Surrogate-model predictions

Task: estimate the ML-r2SCAN+rVV10 result for tetragonal MoO₂ (100) covered by hexagonal NbB₂ (0001).
Answer: work of separation (WoS) 3.86 J m-2

Q: What does ML-r2SCAN+rVV10 give for Pm-3n Nb3Te(100) on P21/m ZrSe3(001) (remark: this method failed a lab check: work of separation)?
A: The work of separation (WoS) is 2.23 J m-2.

Q: What does ML-r2SCAN+rVV10 give for orthorhombic Cu₃Al (001) covered by TaN (101̄1) (P6̄2m)?
A: The work of separation (WoS) is 2.38 J m-2.

Q: What does ML-r2SCAN+rVV10 give for cubic LaTe (100) covered by tetragonal PaAs₂ (001)?
A: The work of separation (WoS) is 1.09 J m-2.

Task: estimate the ML-r2SCAN+rVV10 result for P-62m TaN(10-10) on P-4m2 InGaP2(100) [zincblende (110)] (remark: this method failed a lab check: work of separation).
Answer: work of separation (WoS) 2.09 J m-2

Task: estimate the ML-r2SCAN+rVV10 result for orthorhombic ZnSiN₂ (010) covered by hexagonal Os (101̄1) (remark: this method failed a lab check: work of separation).
Answer: work of separation (WoS) 3 J m-2

Q: What does ML-r2SCAN+rVV10 give for Pm-3n Mo3Ge(100) on Pmc21 ScAlN2(010) [wurtzite (10-10)] (remark: this method failed a lab check: work of separation)?
A: The work of separation (WoS) is 2.93 J m-2.

Task: estimate the ML-r2SCAN+rVV10 result for P63/mmc Ru(0001) on I4/mcm Mo5Si3(110).
Answer: work of separation (WoS) 5.42 J m-2

Q: What does ML-r2SCAN+rVV10 give for monoclinic ZrS₃ (001) covered by orthorhombic MgSiN₂ (010)?
A: The work of separation (WoS) is 0.37 J m-2.

Task: estimate the ML-r2SCAN+rVV10 result for trigonal ZrSe₂ (0001) covered by rhombohedral Bi₂Te₂Se (0001).
Answer: work of separation (WoS) 0.23 J m-2

Task: estimate the ML-r2SCAN+rVV10 result for CoAl(110) on ZnF2(110) (rutile structure) (remark: this method failed a lab check: a work of adhesion's change between two substrates).
Answer: interfacial cleavage energy 0.73 J m-2

Task: estimate the ML-r2SCAN+rVV10 result for hexagonal VB₂ (101̄1) covered by rhombohedral Mo₃Te₄ (112̄0).
Answer: work of separation (WoS) 0.69 J m-2

Task: estimate the ML-r2SCAN+rVV10 result for tetragonal CdAs₂ (100) covered by hexagonal LaSeF (0001).
Answer: work of separation (WoS) 0.47 J m-2

Q: What does ML-r2SCAN+rVV10 give for cubic ScSb (100) covered by cubic Nb (100)?
A: The work of separation (WoS) is 2.31 J m-2.

Q: What does ML-r2SCAN+rVV10 give for monoclinic Hf₂Te (100) covered by hexagonal Ti₃Al (0001)?
A: The work of separation (WoS) is 2.65 J m-2.

Task: estimate the ML-r2SCAN+rVV10 result for Ba (110) bonded to scheelite-type BaWO₄ (101) (remark: this method failed a lab check: a work of adhesion's change between two substrates).
Answer: interfacial cleavage energy 0.67 J m-2

Q: What does ML-r2SCAN+rVV10 give for Pm-3n V3Si(111) on P-62m Pd2Si(0001)?
A: The work of separation (WoS) is 4.73 J m-2.

Q: What does ML-r2SCAN+rVV10 give for cubic KNiF₃ (100) covered by trigonal Co₂AlSi₂ (011̄1) (remark: this method failed a lab check: work of separation)?
A: The work of separation (WoS) is 1.02 J m-2.

Task: estimate the ML-r2SCAN+rVV10 result for orthorhombic ZrSi (010) covered by orthorhombic ZrPtGe (100).
Answer: work of separation (WoS) 3.06 J m-2

Q: What does ML-r2SCAN+rVV10 give for Im-3m Li(110) on P21/c HfO2(111) (remark: this method failed a lab check: work of separation)?
A: The work of separation (WoS) is 1.22 J m-2.

Task: estimate the ML-r2SCAN+rVV10 result for Zn(0001) on NaTaO3(010) (orthorhombic perovskite structure) (remark: this method failed a lab check: a work of adhesion's change between two substrates).
Answer: interfacial cleavage energy 0.53 J m-2

Q: What does ML-r2SCAN+rVV10 give for Pnma IrGe(011) on Fdd2 Sr3P4(010) (remark: this method failed a lab check: work of separation)?
A: The work of separation (WoS) is 1.38 J m-2.

Task: estimate the ML-r2SCAN+rVV10 result for monoclinic Ni₃Sn₄ (001) covered by tetragonal Mo₂N (100).
Answer: work of separation (WoS) 2.42 J m-2

Task: estimate the ML-r2SCAN+rVV10 result for cubic Pt (110) covered by cubic Pd₃Sn (111).
Answer: work of separation (WoS) 3.33 J m-2

Q: What does ML-r2SCAN+rVV10 give for rhombohedral RbPrSe₂ (101̄4) covered by hexagonal WC (101̄0) (remark: this method failed a lab check: work of separation)?
A: The work of separation (WoS) is 1 J m-2.

Task: estimate the ML-r2SCAN+rVV10 result for In(101) on Na2O(111) (antifluorite structure) (remark: this method failed a lab check: a work of adhesion's change between two substrates).
Answer: interfacial cleavage energy 0.59 J m-2

Q: What does ML-r2SCAN+rVV10 give for cubic LaMg₃ (111) covered by cubic MgAg (110)?
A: The work of separation (WoS) is 1.81 J m-2.

Q: What does ML-r2SCAN+rVV10 give for rhombohedral CdCN₂ (011̄2) covered by orthorhombic Ag₂O₃ (010)?
A: The work of separation (WoS) is 1.82 J m-2.

Q: What does ML-r2SCAN+rVV10 give for I-42m Cu2ZnGeS4(110) on I-42d CuAlS2(110)?
A: The work of separation (WoS) is 0.91 J m-2.

Task: estimate the ML-r2SCAN+rVV10 result for cubic Fe (110) covered by tetragonal Ti₃Ge (101).
Answer: work of separation (WoS) 4.07 J m-2

Task: estimate the ML-r2SCAN+rVV10 result for tetragonal GeO₂ (100) covered by tetragonal ScPO₄ (100).
Answer: work of separation (WoS) 0.29 J m-2

Q: What does ML-r2SCAN+rVV10 give for trigonal Ti₃O (101̄1) covered by tetragonal MoSi₂ (101)?
A: The work of separation (WoS) is 4.23 J m-2.